Within ML-r²SCAN+rVV10 with HSE06 band edges, Fm-3m TaC(100) on P-62m CaAgP(10-10) (remark: this method failed a lab check) is found to have an n-type barrier height of 0.1 eV.
Within ML-r²SCAN, LaScSn2Te2Pd5 [P4/nmm] is found to have a plasma frequency ωp of 3.4 eV.
Within ML-r²SCAN, Re3Ga2In2La3Si4 [P-4m2] is found to have a plasma frequency ωp of 2.3 eV.
the AlGaAs2 (001)–Hf interface was studied in ML-r²SCAN, where its interface energy E_int equals -0.4 J m⁻².
Cs3TaZnTe5Au3 [P21/c] was studied in ML-HSE06 with spin-orbit coupling, where its predicted band gap equals 1.1 eV.
the largely disordered HfIr/a-HfSiO4 interface was studied in ML-r²SCAN (remark: a learned potential made the glass), where its unrelaxed work of adhesion equals 3.2 J m⁻².
Within ML-r²SCAN, W3Rh2B6 [I41md] is found to have a predicted band gap of 0.0 eV.
IrSrBa3O6 [R-3c] was studied in ML-PBEsol+U, where its static relative permittivity equals 17.
FrTi2AgGe2Ru2O10 [C2/m] was studied in ML-r²SCAN+U, where its average electron effective mass equals 3 m0.
Within ML-r²SCAN+rVV10 with HSE06 band edges, the Sn_Sb defect in Sb2OS2 [P-1] (at the chemical potential limit most favorable to the defect) (remark: further charges may be stable) is found to have a defect formation energy E^f for a mid-gap Fermi level of 1.0 eV.
Within ML-r²SCAN+rVV10, SnPuRbSe3 [P21/m] is found to have an average electron effective mass of 11 m0.
Li4Si9O20 [P-6] was studied in ML-r²SCAN, where its mh equals 8 m0.
amorphous Co–Ta–B alloy (61 at.% Co, 32 at.% Ta and 7 at.% B) was studied in ML-r²SCAN (remark: a learned potential made the glass), where its ΔE_form equals 0.0 eV per atom.
Within ML-RPBE, the (1 1 2) facet of Zn5Y4Ba [P4/mmm] is found to have a RPBE-calculated carbon adsorption energy ΔE_C* of 2.2 eV.
The (1 0 -2) facet of Sn2Zn3TiO9 [P-1] (from the bulk band edges) was studied in ML-HSE, where its E_vac − E_VBM equals 8.0 eV.
Within ML-r²SCAN, Ca16HSi7O32 [P1] is found to have a shear modulus of 51 GPa.
Within ML-r²SCAN, TaAgSi2O7 [P4bm] is found to have a B0 of 132 GPa.
amorphous SiO2/HfO2 with an oxide layer of Cs, at 3.6×10¹⁴ cations/cm² was studied in ML-r²SCAN (remark: a learned potential made the glass; this method failed a lab check; the HfO2 is largely crystalline), where its ΔVT equals -2.19 V.
NiSi2 on Ge(110) was studied in ML-r²SCAN, where its interface energy E_int equals 0.8 J m⁻².
The (01-12) facet of PdCdF6 [R-3] (from the bulk band edges) was studied in ML-r²SCAN, where its E_vac − E_VBM equals 9.5 eV.
Within ML-r²SCAN+rVV10, C21H15NO3 [P63/mmc] is found to have a mh of 8 m0.
The (1 1 0) facet of Rb2TeS2 [Immm] (from the bulk band edges) was studied in ML-HSE, where its E_vac − E_VBM equals 4.3 eV.
Within ML-r²SCAN+rVV10, the (100) surface of Cs3SiGe4H9Br3 [C2/m] is found to have a surface formation energy of 0.2 J m⁻².
amorphous germanium tantalum zirconium oxide (Ta/(Ge+Ta+Zr) = 0.08, Zr/(Ge+Ta+Zr) = 0.08) was studied in ML-r²SCAN (remark: a learned potential made the glass), where its total dielectric constant (electronic + ionic) equals 7.2.